Estimates, from a fitted model

Columns: ML-estimated formation enthalpy [eV/atom]; ML-estimated shear modulus [GPa]; ML-estimated volume per atom [Å³]
In3GaAsP3, -0.37 36.0 24.6
Fe5Ge3B, -0.17 70 11.77
RbCuSe, -0.80 19.3 26.5
KIF2, -1.95 8.1 22.5
V2GaGe [#194], -0.31 77 14.66
ruthenium nitride, 0.08 117 9.97
Cs3N, -0.11 3.83 43.8
Ba3Ga4O9, -2.64 32.1 16.19